Surrogate-model predictions

We ran ML-estimated r2SCAN+rVV10 on a cubic MgPd(110)/tetragonal Sn(100) stack and found that its ideal work of separation is 1.74 J/m².

When an orthorhombic Cu2HgSiSe4(010)/monoclinic Ag2ZnSiS4(010) stack is calculated with ML-estimated r2SCAN+rVV10, the ideal work of separation is 0.73 J/m².

We ran ML-estimated r2SCAN+rVV10 on Fm-3m LaP(100) on Fm-3m BaTe(100) and found that its ideal work of separation is 0.47 J/m².

We ran ML-estimated r2SCAN+rVV10 on Na(110) on Ta-ended TaB2(0001) (aluminium diboride structure) (remark: this method has passed no lab check, and failed one on pairs that react) and found that its ideal work of separation is 1.39 J/m².

When Pm-3m TmTl(110) on Pm-3m Sr3SnO(110) is calculated with ML-estimated r2SCAN+rVV10, the ideal work of separation is 1.15 J/m².

We ran ML-estimated r2SCAN+rVV10 on Pt(001) on C-ended WC(0001) (tungsten carbide structure) (remark: this method has passed no lab check, and failed one on pairs that react) and found that its ideal work of separation is 4.93 J/m².

We ran ML-estimated r2SCAN+rVV10 on Pm-3m CoGa(111) on P-3m1 MgBr2(0001) (remark: this method failed a lab check: work of separation) and found that its ideal work of separation is 0.69 J/m².

We ran ML-estimated r2SCAN+rVV10 on a cubic LaPt2(100)/cubic SrTiO3(100) stack (remark: this method failed a lab check: work of separation) and found that its ideal work of separation is 2.88 J/m².

When a cubic PdCu3(110)/orthorhombic MoP2(010) stack is calculated with ML-estimated r2SCAN+rVV10, the ideal work of separation is 2.57 J/m².

We ran ML-estimated r2SCAN+rVV10 on a trigonal Mg4Ta2O9(0001)/cubic InAs(111)A stack and found that its ideal work of separation is 0.66 J/m².

We ran ML-estimated r2SCAN+rVV10 on Pmn21 WTe2(001) on I-42d AgGaSe2(103) (remark: this method failed a lab check: work of separation) and found that its ideal work of separation is 0.22 J/m².

We ran ML-estimated r2SCAN+rVV10 on a cubic Na(111)/monoclinic TaSe3(10-1) stack and found that its ideal work of separation is 1.12 J/m².